Surrogate-model predictions

Task: estimate the ML-estimated HSE06 result for La on Ge's site next to a vacancy of Ge in rutile GeO2.
Answer: binding energy for La_Ge(-1) + v_Ge(-1) → La_Ge–v_Ge(-2) 1.78 eV

Q: What does ML-estimated HSE06 give for interstitial Cr next to interstitial vanadium (V, which isn't a vacancy) in α-Al2O3 (R-3c) (remark: shallow levels aren't counted)?
A: The ε(+5/+4) − Ev is 1.59 eV.

Q: What does estimated r²SCAN give for vanadium migration by the interstitial mechanism in Si2N2O (Cmc21) (orthorhombic, charge 0)?
A: The migration barrier is 0.77 eV.

Q: What does ML-predicted r2SCAN give for interstitial bromine diffusion in LaAlO3 (R-3c) (rhombohedral, charge +1)?
A: The activation energy for migration is 1.55 eV.

Q: What does ML-HSE06 give for a complex of substitutional Ca on the In sublattice and substitutional Ge on the In sublattice in bixbyite In2O3?
A: The charge-neutral pair binding energy is 2.54 eV.

Task: estimate the ML-estimated HSE06 result for one Ba atom in place of a host Hf atom adjacent to the Cr interstitial in monoclinic HfO2.
Answer: energy released by the reaction Ba_Hf(0) + Cr_i(+4) → Ba_Hf–Cr_i(+4) 0.3 eV

Task: estimate the ML-HSE06 result for Sb on Al's site next to Sc on Al's site in zinc-blende AlAs (F-43m).
Answer: binding energy (positive if they attract) (Sb_Al(0) + Sc_Al(0) → Sb_Al–Sc_Al(0)) 0.13 eV

Q: What does ML-estimated HSE06 give for a single Mn interstitial and Na at a site normally held by Zr on neighbouring sites in HfZrO4 (Pc) (an ordered alloy)?
A: The fixed-charge binding energy for Na_Zr(-1) + Mn_i(+4) → Na_Zr–Mn_i(+3) is 2.54 eV.

Task: estimate the ML-estimated HSE06 result for a Cu_i interstitial beside a Sr_Sn substitution in rutile SnO2.
Answer: binding energy at E_F = the valence band's top 0.59 eV

Q: What does surrogate HSE06 give for Ga on As's site next to interstitial Cr in zinc-blende GaAs (F-43m)?
A: The reaction energy gain for Ga_As(-1) + Cr_i(+1) → Ga_As–Cr_i(0) is 1.49 eV.

Task: estimate the ML-r2SCAN result for mobile interstitial Au carrying total charge -1 in CaF2 (fluorite-type).
Answer: migration enthalpy 1.08 eV

Q: What does ML-HSE06 give for Cd on Ge's site next to interstitial K in SiGe, ordered as zinc blende (the real alloy is random)?
A: The binding energy with the Fermi level at the valence band's top is 0.46 eV.

Task: estimate the ML-estimated HSE06 result for substitutional Ca on the Ga sublattice next to a Ge atom occupying a Ga site in wurtzite GaN.
Answer: binding energy (positive if they attract) (Ca_Ga(-1) + Ge_Ga(+1) → Ca_Ga–Ge_Ga(0)) 0.56 eV

Q: What does surrogate HSE06 give for the Sn_Si-V_Si complex in β-Si3N4 (remark: shallow levels aren't counted)?
A: The 0/-1 level relative to the VBM is 1.31 eV.

Task: estimate the ML-HSE06 result for the first-neighbour pair formed by a single Nb atom replacing Y and the As_O substitutional defect in cubic Y2O3 (remark: shallow levels aren't counted).
Answer: location of ε(+5/+3) above the valence band edge 1.33 eV

Task: estimate the ML-HSE06 result for the B_Si-V_Si pair in low quartz (SiO2).
Answer: binding energy (positive if they attract) (B_Si(-1) + v_Si(-1) → B_Si–v_Si(-2)) 0.37 eV

Task: estimate the surrogate HSE06 result for substitutional Sr on the Ga site directly beside As on the O sublattice in β-Ga2O3 (C2/m) (remark: shallow levels aren't counted).
Answer: transition level above valence band (-1/-2) 3.27 eV

Q: What does surrogate r2SCAN give for vacancy-mediated Lu_Si (V_Si partner) with charge -2 in 3C-SiC?
A: The migration barrier is 4.07 eV.

Q: What does estimated DFT-HSE06 give for a substitutional vanadium dopant neighboring a substitutional B dopant in diamond (C) (remark: shallow levels aren't counted)?
A: The transition level below conduction band (0/-1) is 1.21 eV.

Task: estimate the ML-predicted r2SCAN result for molybdenum hopping via vacancies in ZnO (P63mc) (wurtzite, on Zn's site, paired with a vacancy of Zn, charge -2).
Answer: migration barrier 1.41 eV

Q: What does ML-estimated HSE06 give for a nearest-neighbor pair of an O interstitial and a H_i interstitial in zinc-blende InP (F-43m)?
A: The binding energy of the pair in charge state +1 is 0.43 eV.

Task: estimate the ML-predicted HSE06 result for the 1NN complex of Mo substituting for Si with a single Hf vacancy in hafnon, HfSiO4 (remark: shallow levels aren't counted).
Answer: ε(-3/-4) − E_V 5.15 eV

Task: estimate the ML-estimated HSE06 result for Ag substituting for Zr next to Zn on the Zr site in monoclinic ZrO2.
Answer: binding energy (positive if they attract) (Ag_Zr(0) + Zn_Zr(+1) → Ag_Zr–Zn_Zr(+1)) 0.9 eV

Task: estimate the estimated r2SCAN meta-GGA result for vacancy-mediated vanadium diffusion on the Ti sublattice in rock-salt titanium carbide (Fm-3m).
Answer: migration barrier 5.12 eV

Q: What does ML-r2SCAN give for Ge in interstitial configuration [+2] in BAs (zinc-blende)?
A: The diffusion barrier is 2.12 eV.

Task: estimate the surrogate HSE06 result for the Ag-on-Si substitution in the first coordination shell of one P atom in place of a host Si atom in silicon (remark: shallow levels aren't counted).
Answer: 0/-1 level, VBM-referenced 0.85 eV

Task: estimate the surrogate HSE06 result for the Mn_Al-N_i complex in wurtzite AlN.
Answer: binding energy of the pair in charge state -2 0.09 eV

Task: estimate the ML-estimated HSE06 result for the Be_Mg-Re_Mg complex in MgO (Fm-3m) (remark: shallow levels aren't counted).
Answer: transition level above valence band (+2/+1) 3.5 eV

Q: What does ML-estimated HSE06 give for the Ga_Ti-Mo_Ti pair in rutile (TiO2) (remark: shallow levels aren't counted)?
A: The (+1/0) level measured from the valence band maximum is 2.38 eV.

Task: estimate the estimated HSE06 result for the Cu_i defect in the first coordination shell of As on the O sublattice in A-type La2O3.
Answer: reaction energy gain for As_O(+5) + Cu_i(+3) → As_O–Cu_i(+8) -0.69 eV

Q: What does ML-estimated HSE06 give for P interstitial in charge state +1 in GaSb (F-43m) (zinc-blende)?
A: The kinetic barrier to long-range diffusion is 0.63 eV.

Q: What does ML-estimated HSE06 give for a nearest-neighbor pair of interstitial H and a Te atom occupying a Ge site in diamond-cubic Ge (Fd-3m)?
A: The binding energy when E_F lies at mid-gap is 1.16 eV.